crystal; functional; remark; interface separation energy [J m-2]
RbSmO₂(10-14) (R-3m)/La₂O₃(0001) (P-3m1) junction; ML-r2SCAN+rVV10; this method failed a lab check; 0.83
MoO₂(10-1) (P2₁/c)/SrNbO₃(010) (Pnma) junction; ML-r2SCAN+rVV10; this method failed a lab check; 2.28
F-43m GaN(110) on P-3c1 Mg4Nb2O9(0001); ML-r2SCAN+rVV10; this method failed a lab check; 1.31
P4/mmm TiAlN2(001) [rock salt (100)] on P4/nmm CaHI(001); ML-r2SCAN+rVV10; this method failed a lab check; 0.38
P212121 Ag2SiO3(001) on P42/nmc ZrO2(001); ML-r2SCAN+rVV10; this method failed a lab check; 1.51
Im-3m Na(110) on Fd-3m LaRh2(100); ML-r2SCAN+rVV10; this method failed a lab check; 1.34
P-3m1 CaZn2P2(10-11) on P63/mmc Ru(10-11), fit 2; ML-r2SCAN+rVV10; this method failed a lab check; 2.55
ZrTe(10-11) (P-6m2)/Ta₄AlC₃(0001) (P6₃/mmc) junction; ML-r2SCAN+rVV10; this method failed a lab check; 3.03
P6/mmm NbB2(10-11) on C2/m Zn2V2O7(110); ML-r2SCAN+rVV10; this method failed a lab check; 1.36
Fm-3m Cu(110) on P4mm BaTiO3(210); ML-r2SCAN+rVV10; this method failed a lab check; 1.31
C2/c PrNbO4(010) on P3221 SiO2(10-10); ML-r2SCAN+rVV10; this method failed a lab check; 2.95
CaO₂(001) (I4/mmm)/BaSnO₃(100) (Pm-3m) junction; ML-r2SCAN+rVV10; this method failed a lab check; 0.82
RuO₂(100) (P4₂/mnm)/Ag₃PS₄(100) (Pmn2₁) junction; ML-r2SCAN+rVV10; this method failed a lab check; 0.64
CdCl₂(0001) (R-3m)/Cu₁₅Si₄(100) (I-43d) junction; ML-r2SCAN+rVV10; this method failed a lab check; 0.39
SrSn(010) (Cmcm)/AuSn(0001) (P6₃/mmc) junction; ML-r2SCAN+rVV10; this method failed a lab check; 1.57
BaNbO₃(111) (Pm-3m)/ZrS₂(0001) (P-3m1) junction; ML-r2SCAN+rVV10; this method failed a lab check; 2.19
NbB₂(0001) (P6/mmm)/InN(0001)A (P6₃mc) junction; ML-r2SCAN+rVV10; this method failed a lab check; 4.31
Gd₂Sn₂O₇(110) (Fd-3m)/InN(11-20) (P6₃mc) junction; ML-r2SCAN+rVV10; this method failed a lab check; 1.15
SrTiO₃(110) (Pm-3m)/Ba₃As₁₄(010) (P2₁/c) junction; ML-r2SCAN+rVV10; this method failed a lab check; 0.62
I4/mcm Zr2Si(101) on P63/mmc BaAgP(10-10); ML-r2SCAN+rVV10; this method failed a lab check; 1.65
Co₂FeSi(111) (Fm-3m)/PbTiO₃(100) (P4mm) junction; ML-r2SCAN+rVV10; this method failed a lab check; 2.41
Li₃P(0001) (P6₃/mmc)/SrNb₄O₆(001) (P4/mmm) junction; ML-r2SCAN+rVV10; this method failed a lab check; 1.36
RbHoO₂(10-14) (R-3m)/SnF₄(001) (I4/mmm) junction; ML-r2SCAN+rVV10; this method failed a lab check; 0.53
Ru(10-11) (P6₃/mmc)/MgF₂(100) (P4₂/mnm) junction; ML-r2SCAN+rVV10; this method failed a lab check; 0.60